compound	symmetry	system	method	remark	E$_{form}$ (E$_{F}$ at midgap) [eV]
Tl2NpTe3	C2/m	Np on Tl's site, in the growth that favours it most	ML-r2SCAN+rVV10 with HSE06 band edges	further charges may be stable	0.62